Properties predicted by machine learning for known or invented materials (not calculations):

Q: What does ML-r2SCAN give for Mg4MnCo2Pd6Pt9 (I4/m, no. 87)?
A: The unsigned degree of spin polarisation at EF is 4 %.

Task: estimate the ML-r2SCAN result for MnZn2Cu3Ag2Pt (P-3m1, no. 164).
Answer: abs. cross section per particle volume (small sphere in water, 400–700 nm) 22 μm²/μm³

Q: What does ML-r2SCAN + SOC give for VTaF6 (C2/m)?
A: The spin splitting ΔEVB is 0.0 meV.

Q: What does ML-r2SCAN+U and HSE06 give for Ba3Ti2ZrO9 (barium titanium zirconium oxide) (C2/m, no. 12)?
A: The highest polar LO phonon frequency is 745 cm^-1.

Task: estimate the ML-r2SCAN+rVV10 result for Na3InSb2 (Ibam).
Answer: predicted direct band gap with SOC 0.6 eV

Q: What does ML-r2SCAN give for Bi3Ir8Sb5Se6S2 (I4/mmm, no. 139)?
A: The energy distance from the lowest conduction band to the next is 0.1 eV.

Task: estimate the ML-r2SCAN result for the (100) surface of Rh-Sn compound RhSn13 (C2/m, no. 12).
Answer: isotropic surface stress f (tensile positive) 0.4 N/m

Task: estimate the ML-r2SCAN result for Sr2MgSi2O7 (strontium magnesium disilicate) (P-421m, no. 113).
Answer: mean longitudinal optical phonon energy 54 meV

Task: estimate the ML-r2SCAN result for a neutral Ba vacancy in Ba3Ti3O6(YO3)2 (P-62m) (Ba-rich).
Answer: ΔM_tot 0.0 μ_B

Task: estimate the ML-r2SCAN result for La2Ga4Si2GeIr2 (P-6m2, no. 187).
Answer: ωp,min 2.7 eV

Q: What does ML-r2SCAN give for La5Pd2Si5 (C2/m)?
A: The intensity reflection coefficient at 633 nm is 47 %.

Q: What does ML-r2SCAN give for the Ca-Mg-Pt-In compound Ca2MgPt2In3 (Cm, no. 8)?
A: The localised surface plasmon Q factor (−ε1/ε2) for 633 nm light is 0.3.

Task: estimate the ML-r2SCAN result for YNbSi3 (yttrium niobium silicide) (F-43m, no. 216).
Answer: daylight transmission at 10 nm thickness 21 %

Task: estimate the ML-r2SCAN result for Ta12Cr5Ge15W8 (R-3m, no. 166).
Answer: energy of the lowest non-ferromagnetic order relative to the ferromagnetic state -29 meV per magnetic atom

Task: estimate the ML-r2SCAN shifted to the HSE06 gap + SOC result for NdTlCuBiSe2O2 (P-4m2, no. 115).
Answer: long-wavelength birefringence 0.18

Q: What does ML-r2SCAN give for Hf6InGa2Bi3Pd6 (P1, no. 1) (at 300 K)?
A: The κ-weighted median phonon relaxation time is 34 ps.